ML-r2SCAN meta-GGA gives Zr3TaMo10As36Ru12 (Im-3) a predicted electronic band gap of 0.00 eV.
ML-r2SCAN meta-GGA gives HfZn6B2Ir2Rh4 (P3m1) a modulus of rigidity of 74 GPa.
ML-r2SCAN+rVV10 gives CaEr2Te4 (P2/m) a formation energy from the elements of -1.72 eV per atom.
ML-r2SCAN meta-GGA gives ordered In0.25Ga0.5Al0.25 (Pmmn) a predicted electronic band gap of 0.00 eV.